Formula & Theory & Interface energy [J/m²] \\
\hline
NbRh3 on Ge(111) & ML-r2SCAN & 0.3 \\
TiNi$_{3}$/InP(110) metal-semiconductor junction & ML-r2SCAN & 0.8 \\
TiPt$_{8}$/Si(111) metal-semiconductor junction & ML-r2SCAN & -1.8 \\
Pd$_{3}$Pb/In$_{2}$AsP(110) metal-semiconductor junction & ML-r2SCAN & 0.1 \\
HfSi$_{2}$/InGaP$_{2}$(001) metal-semiconductor junction & ML-r2SCAN & -0.1 \\
ScPd$_{2}$Ga/ZnO(000-1) metal-semiconductor junction & ML-r2SCAN & -2.8 \\
La$_{5}$Si$_{3}$/GaSb(110) metal-semiconductor junction & ML-r2SCAN & -1.1 \\
NbS on GaN(000-1) & ML-r2SCAN & 0.9 \\